Within ML-r²SCAN+rVV10 with HSE06 band edges, a sulfur-on-chromium antisite (SCr) in La2AlCrS6 [P21/c] (in the growth that favours it most) (remark: further charges may be stable) is found to have a defect formation energy with EF halfway between the VBM and CBM of 2.2 eV.
Within an ML model of the study of a defect (r²SCAN, against HSE06's band edges), interstitial selenium (Se_i) in LuZnAsO [R-3m] (remark: further charges may be stable) is found to have a formation energy of the defect with the Fermi level at mid-gap, under growth conditions that favour it of 3.5 eV.
Cl on O's site in K5Y2Si4O13F [P21/m] (in the growth that favours it most) was studied in ML-r²SCAN with HSE06 band edges (remark: further charges may be stable), where its defect formation energy with EF halfway between the VBM and CBM equals 1.6 eV.
Within an ML model of the study of a defect (r²SCAN, against HSE06's band edges), a silicon atom occupying a vanadium lattice site (Si_V) in CuVO3 [R-3] (remark: further charges may be stable) is found to have a formation energy of the defect with the Fermi level at mid-gap, under growth conditions that favour it of 1.6 eV.
Within ML-r²SCAN with HSE06 band edges, a silicon atom occupying a phosphorus lattice site (SiP) in zinc diphosphide (ZnP2) [P43212] (in the growth that favours it most) (remark: further charges may be stable) is found to have a defect formation energy with EF halfway between the VBM and CBM of 1.3 eV.
Within ML-r²SCAN with HSE06 band edges, N vacancy in Ca2CdN2 [I4/mmm] (in the growth that favours it most) (remark: further charges may be stable) is found to have a defect formation energy with EF halfway between the VBM and CBM of -0.1 eV.
Within ML-r²SCAN+rVV10 with HSE06 band edges, a sulfur vacancy (VS) in Bi4SnS7 [P-3m1] (in the growth that favours it most) (remark: further charges may be stable) is found to have a defect formation energy with EF halfway between the VBM and CBM of 0.2 eV.
Within an ML model of the study of a defect (r²SCAN, against HSE06's band edges), interstitial hydrogen (H_i) in orthorhombic AIS (remark: further charges may be stable) is found to have a formation energy of the defect with the Fermi level at mid-gap, under growth conditions that favour it of 1.0 eV.
Interstitial hydrogen (H_i) in CaBe2N2 [I4/mcm] was studied in an ML model of the study of a defect (r²SCAN, against HSE06's band edges) (remark: further charges may be stable), where its formation energy of the defect with the Fermi level at mid-gap, under growth conditions that favour it equals 1.1 eV.
Within ML-r²SCAN with HSE06 band edges, an aluminum-on-carbon antisite (AlC) in LiAl5C2O12 [P-1] (in the growth that favours it most) (remark: further charges may be stable) is found to have a defect formation energy with EF halfway between the VBM and CBM of 1.5 eV.
Interstitial phosphorus (P_i) in scandium disilicate (Sc2Si2O7) [Fd-3m] was studied in an ML model of the study of a defect (r²SCAN, against HSE06's band edges) (remark: further charges may be stable), where its formation energy of the defect with the Fermi level at mid-gap, under growth conditions that favour it equals 7.1 eV.
A tellurium atom occupying an arsenic lattice site (TeAs) in ScAsS3 [Pnma] (in the growth that favours it most) was studied in ML-r²SCAN+rVV10 with HSE06 band edges (remark: further charges may be stable), where its defect formation energy with EF halfway between the VBM and CBM equals 0.5 eV.
A silicon atom occupying a gallium lattice site (SiGa) in ordered Ga0.25Al0.75N [P-43m] (in the growth that favours it most) was studied in ML-r²SCAN with HSE06 band edges (remark: further charges may be stable), where its defect formation energy with EF halfway between the VBM and CBM equals -0.5 eV.
Within an ML model of the study of a defect (r²SCAN, against HSE06's band edges), interstitial H in Cd2SiO4 [Fddd] (remark: further charges may be stable) is found to have a formation energy of the defect with the Fermi level at mid-gap, under growth conditions that favour it of 0.0 eV.
Within ML-r²SCAN with HSE06 band edges, a chlorine atom occupying an oxygen lattice site (ClO) in Na14Cd2O9 [P-3] (in the growth that favours it most) (remark: further charges may be stable) is found to have a defect formation energy with EF halfway between the VBM and CBM of 0.1 eV.
Within ML-r²SCAN with HSE06 band edges, a sulfur atom occupying a fluorine lattice site (SF) in rhombohedral dysprosium oxyfluoride (in the growth that favours it most) (remark: further charges may be stable) is found to have a defect formation energy with EF halfway between the VBM and CBM of 2.5 eV.